Please note that all values here are machine-learned estimates of the indicated method's results, not actual calculations or measurements. Some random noise has been added.

The estimated hybrid DFT (HSE06) data give the Eb for neutral pair from neutral constituents (positive means attraction) for the Nb–Sr complex (Nbᵢ–Sr_Ge) in α-Ge as 2.09 eV.
What does estimated hybrid DFT (HSE06) give for the complex binding energy (neutral defects, isolated defects minus complex) of interstitial Au complexed with a Mo-on-B substitution in h-boron nitride (P6<sub>3</sub>/mmc, #194)? about 1.39 eV.
Within the estimated hybrid DFT (HSE06) approximation, the total association energy (energy released when the vacancy and all dopants come together, all species neutral) for the TeSnV complex in diamond-cubic Ge (Fd-3m) takes the value 2.9 eV.
For a system consisting of the nearest-neighbour configuration of Zn on the Te sublattice and one Ta atom in place of a host Te atom in single-layer MoTe2 (remark: all defects neutral), the estimated hybrid DFT (HSE06) defect-pair binding energy is about 0.7 eV.
Within estimated r2SCAN+rVV10, the separation energy per unit area (after relaxation, impurity kept on the side that minimizes the energy) for the Al (111)/Si3N4 (10-10) (β-silicon nitride structure) boundary decorated with F at a dose of 1.1e15 cm^-2 (remark: this method failed its lab check) comes to 2.94 J m-2.
Within estimated DFT (r2SCAN), the segregation energy (negative when the best interface site is more stable than a site inside the semiconductor) for interstitial Sc at the interface of Rh (fcc) on Si (111) (remark: an idealized interface) comes to about -3.3 eV.
According to estimated hybrid DFT (HSE06), the E$_{bind}$ (positive means attraction) for neutral pair from neutral constituents for a Ba–P defect pair (BaSi–PSi) in Si-I equals about 2.23 eV.
The entry for an overlayer of Cr (110) on WB (112) (α-MoB structure) with S at an areal density of 5.2 nm^-2 at the buried interface (remark: not checked against measurements) records the estimated DFT (r2SCAN) film-substrate work of separation (including relaxation, with the impurity remaining on the surface where it is more stable) as about 1.8 J m-2.
System: Al on a host lattice site located at the Ge (001)/Ru boundary (remark: an idealized interface); functional: estimated DFT (r2SCAN); dopant segregation energy (best interface site relative to the semiconductor interior, negative if the interface is preferred): about -1.2 eV.
The estimated DFT (r2SCAN) number for the relaxed film-substrate work of separation of V (110) on Y2O3 (110) (bixbyite structure) with Zr at an areal density of 2.5 nm^-2 trapped beneath the film (remark: not checked against measurements) is about 1.6 J m-2.
If estimated hybrid DFT (HSE06) is used for an extra C atom between lattice sites added to the In3V cluster in diamond cubic Si (Fd-3m), the resulting attachment energy (one extra neutral interstitial joining a neutral cluster, positive if bound) is 3.48 eV.
According to estimated hybrid DFT (HSE06), the binding energy Eb (neutral pair from neutral constituents, energy released on pairing) for substitutional lithium next to palladium at an interstitial site in α-germanium equals 1.7 eV.
The estimated hybrid DFT (HSE06) number for the trap binding energy (last interstitial only, all species neutral, positive if trapped) of a complex of one vacancy and three Al on adjoining lattice sites in diamond-cubic Ge (Fd-3m) with a single Ta interstitial attached is 1.9 eV.
The E_bind (energy released on pairing) for neutral pair from neutral constituents that estimated hybrid DFT (HSE06) assigns to Cu on In's site next to interstitial Zr in bixbyite In2O3 (Ia-3) is 4.6 eV.
With the estimated hybrid DFT (HSE06) functional, the total binding energy (energy released on assembling the neutral cluster from isolated neutral defects) for the TeIn3V complex in α-Ge works out to 5.2 eV.
